Estimated by a model fitted to DFT

Calculations on B on C's site next to Sc on C's site in 4H-SiC with estimated HSE06 (remark: shallow levels aren't counted) yield a position of the +1/0 level above the VBM of 0.95 eV.